These calculated values have been blurred a little, so none is exact.

According to approximate r2SCAN meta-GGA, the energy barrier for migration within the (0 0 1) plane for Au(i) migration in hexagonal boron nitride (No. 194, charge state -1) equals 0.17 eV.
With the approximate r2SCAN meta-GGA functional, the energy barrier for migration within the (0 0 1) plane for Ge(i) migration in gallium nitride (GaN) (charge state +2) works out to 1.1 eV.
For a system consisting of Te replacing Ge or Si at the interface between Si0.5Ge0.5 and the Si(111) substrate (1.95×10¹⁴ per cm²) (remark: the alloy is an ordered stand-in), the approximate HSE06 hybrid DFT energy to move the dopant from the silicon interior to the Si0.5Ge0.5 interior is about 0.1 eV.
The (1-/0) acceptor level above the valence band that approximate HSE06 hybrid DFT assigns to the In(Ga)-V(N) complex in gallium nitride (GaN) (remark: at or just beyond a band edge in HSE06) is about 3.2 eV.
For the segregation energy at the most favorable site of P in hcp Co at 800 K, approximate r2SCAN meta-GGA yields -0.51 eV.
Approximate HSE06 hybrid DFT predicts the partition energy E_part (in In0.5Al0.5As − in In0.5Ga0.5As) for interfacial As-site C in the In0.5Al0.5As/In0.5Ga0.5As(001) heterostructure (1.44×10¹⁴ per cm²) to be -0.07 eV.
Approximate HSE06 + SOC ΔE_c (second layer relative to the first layer) for the interface of In0.8125Ga0.1875As0.375P0.625 with InP (substrate: InP(110)): 0.4 eV.
Here the free energy of grain boundary segregation for B dissolved in Pd at 450 K is given by approximate r2SCAN meta-GGA as -0.2 eV.
The approximate HSE06 hybrid DFT functional places the 3D migration barrier for vanadium migration by the interstitial mechanism in Si (Fd-3m, diamond-cubic, charge +2, unpaired electrons: 3) at 1.73 eV.
We report the approximate r2SCAN meta-GGA ΔE_seg (GaN bulk → interface) for interfacial N-site Sb in the In0.25Ga0.75N/GaN(0001) heterostructure (2.85×10¹⁴ per cm²) as -0.68 eV.
At the approximate r2SCAN meta-GGA level, the E_seg (from bulk Si) for In in place of Ge or Si at the interface of Si0.5Ge0.5 on Si(001) (0.84×10¹⁴ per cm²) (remark: the alloy is an ordered stand-in) is about -0.2 eV.
In approximate HSE06 hybrid DFT, the association energy (Ga(In)^× + N(O)′ ⇌ (Ga(In)-N(O))′, isolated defects minus complex) associated with the Ga(In)-N(O) complex in bixbyite indium(III) oxide is 0.12 eV.
Modelling diffusion of the C(O)-V(O) complex in polar orthorhombic hafnia (No. 29, charge state -2) with approximate r2SCAN meta-GGA, one finds that the upper limit of the migration energy within the (1 0 0) plane is about 3.27 eV.
[approximate r2SCAN+rVV10 with HSE06 band edges] The ΔE_c (top layer relative to the bottom layer) for a BiOCl/PbI2 van der Waals heterostructure is -0.72 eV.
